Zn0.1875Cd0.8125S/AlAs on Ge(001) | ML-HSE06 + SOC (remark: this method failed a lab check) | barrier height for holes going from Zn0.1875Cd0.8125S to AlAs -1.02 eV
TmTe [Fm-3m] | ML-r2SCAN+rVV10 | plasma energy ħω_p 6.31 eV
CsAcV2O7 [P4/mmm] | ML-r2SCAN | electronic part of the relative permittivity at the r²SCAN level 3.35
interface of InAsP (P content 68.75%) with In0.3125Al0.6875As0.5625Sb0.4375, strained to GaSb (001) | ML-HSE06 + SOC (remark: this method failed a lab check) | barrier height for electrons going from InAs0.3125P0.6875 to In0.3125Al0.6875As0.5625Sb0.4375 0.75 eV
amorphous TeO2-SrO (molar ratio 65:35) | ML-r2SCAN+rVV10 (remark: a learned potential made the glass) | elastic modulus 38.6 GPa
amorphous Mg0.82Ta0.18O0.79N0.32 | ML-r2SCAN (remark: a learned potential made the glass) | formation energy -2.26 eV/atom
amorphous SnO2-Ga2O3-ZnO (molar ratio 54.7:24.2:21.1) | ML-r2SCAN (remark: a learned potential made the glass) | zero-frequency dielectric constant 13.6
amorphous Ta2O5-Al2O3-CaO (molar ratio 27.5:25.2:47.3) | ML-r2SCAN (remark: a learned potential made the glass) | zero-frequency dielectric constant 13.2
(110)-oriented orthorhombic SnHfTe4 surface [Cmc21] | ML-r2SCAN+rVV10 | IP 4.79 eV
Ca(001)/TiO2-terminated SrTiO3(001) | ML-r2SCAN+rVV10 (remark: this method failed a lab check) | reversible work per unit area to separate the interface into two free surfaces 2.31 J/m²
monoclinic Ca5GeP2 [P21/m], substitutional vanadium impurity at the Ca site, in the growth that favours it most | ML-r2SCAN with HSE06 band edges (remark: further charges may be stable) | formation energy with the Fermi level at midgap 1.59 eV
MnPd2Te [Fm-3m] | ML-r2SCAN | plasma energy ħω_p 4.03 eV